Surrogate-model predictions

[estimated hybrid DFT (HSE06)] HfO2 [Pca21], W on Hf's site next to interstitial Be (remark: shallow levels aren't counted): transition level ε(0/-) measured down from the CBM = 1.49 eV